ML estimates for known or invented materials (not simulated directly):

formula  method  unrelaxed work of separation [J/m²]
ML BiOI/Tl(0001)  ML-r2SCAN+rVV10  0.36
ML GeS/Pt(111)  ML-r2SCAN+rVV10  2.30
ML PtSe<sub>2</sub>/Td-WTe<sub>2</sub>  ML-r2SCAN+rVV10  0.27
ML PtTe<sub>2</sub>/Rh(111)  ML-r2SCAN+rVV10  2.02
monolayer GeSe on Cu(111)  ML-r2SCAN+rVV10  1.21
ML SnO/Ca<sub>2</sub>N  ML-r2SCAN+rVV10  1.30
monolayer PdSe2 on Nb2CS2  ML-r2SCAN+rVV10  0.31
ML WSi<sub>2</sub>N<sub>4</sub>/HfN(100)  ML-r2SCAN+rVV10  0.70
ML GeSe/Pd(110)  ML-r2SCAN+rVV10  3.49
ML PtSe<sub>2</sub>/TiN(110)  ML-r2SCAN+rVV10  1.72
ML Sb<sub>2</sub>Te<sub>3</sub>/TiSe<sub>2</sub>  ML-r2SCAN+rVV10  0.27
ML SnSe/Ir(100)  ML-r2SCAN+rVV10  2.93
ML BiOI/NbN(100)  ML-r2SCAN+rVV10  0.69
ML BiOCl/Nb(110)  ML-r2SCAN+rVV10  1.04
ML MoTe<sub>2</sub>/NiSi<sub>2</sub>(110)  ML-r2SCAN+rVV10  0.40
ML ZrS<sub>2</sub>/RuAl(110)  ML-r2SCAN+rVV10  1.99